Neural-network predictions for possibly hypothetical materials (not simulated directly).

With ML-RPBE, we obtain for Ni2PuSc (101) in Pnma, no. 62 an E_ad of H using RPBE of -0.68 eV.
Calculations on P63mc BeO(11-20) on F-43m BeSe(110), fit 2 with ML-r²SCAN+rVV10 (remark: this method failed a lab check) yield a work of separation of 0.33 J/m2.
Calculations on the interface of Ba0.5Pb0.5Hf0.75Ti0.25O3 with KTaO3, (001) orientation, at the in-plane lattice constant of KTaO3 with an ML model of a dielectric-dependent hybrid + SOC (remark: this method failed a lab check) yield a CBO (KTaO3 − Ba0.5Pb0.5Hf0.75Ti0.25O3) of -0.70 eV.
Calculations on H14O2Si9 in P2_1, no. 4 with ML-r²SCAN+rVV10 yield an electron effective mass of 2.07 mₑ.
Calculations on amorphous Ge29Se53Ta18 with ML-r²SCAN with HSE06's shift (remark: a learned potential made the glass; this method failed a lab check) yield a predicted optical gap E_opt from Tauc extrapolation of 1.47 eV.
With ML-r²SCAN with hybrid band edges, we obtain for monolayer MoTe2 with a Nb2O5 overlayer (remark: a learned potential made the glass; this method failed a lab check) a ΔE_c (barrier for electrons) of -0.29 eV.
With ML-r2SCAN meta-GGA, we obtain for Mo with Sn in solid solution (500 K) a free energy of grain boundary segregation of -0.94 eV.
With ML-r²SCAN with HSE06 band edges, we obtain for Ru2B3 on GaN(000-1) (remark: this method failed a lab check) an E_c − E_F at the interface of 0.54 eV.
Calculations on DyGa2S6Y in C2/c, no. 15 with ML-r2SCAN meta-GGA yield an electron effective mass of 0.79 mₑ.
Calculations on a-Si-Zr-O-N (cation ratio Si:Zr = 89:11, N/(N+O) = 0.79) with ML-r²SCAN+rVV10 (remark: a learned potential made the glass) yield a ΔE_f of -1.48 eV per atom.
Calculations on a-SiO2/a-HfO2 (oxide layer: 75% Sn + 25% Th) with ML-r2SCAN meta-GGA (remark: a learned potential made the glass; this method failed a lab check; the HfO2 is largely crystalline) yield a V_t shift of -0.100 V.
Calculations on CoNb2Sn3 (001) in Cmmm, no. 65 with ML-r2SCAN meta-GGA yield a r²SCAN adsorption energy of O of -1.41 eV.
With ML-r²SCAN+rVV10 with HSE06 band edges, we obtain for the Al(001)–YF3(111) interface an E_c − E_F at the interface of 3.42 eV.
With ML-r²SCAN+rVV10, we obtain for a-Si-B-O-N (cation ratio Si:B = 91:9, N/(N+O) = 0.35) (remark: a learned potential made the glass) a density ρ of 2.49 g/cm³.
With an ML model of the study of a defect (r²SCAN, against HSE06's band edges), we obtain for Sc on In's site in InAlP2 in P-4m2 (remark: further charges may be stable) an E_f(defect) at E_F = (E_V + E_C)/2 for the most favorable chemical potentials of 1.35 eV.
With ML-r²SCAN with HSE06 band edges, we obtain for an O-on-B antisite (OB) in BO4SrY in Amm2, no. 38 (in the growth that favours it most) (remark: further charges may be stable) a defect formation energy E^f for a mid-gap Fermi level of 2.77 eV.